Approximate values from a learned model for possibly hypothetical materials:

| Crystal | Space group | Functional | Conduction-band effective mass [m0] |
|---|---|---|---|
| monoclinic Fe2Si3GeO11 | No. 4 | ML-r2SCAN | 44 |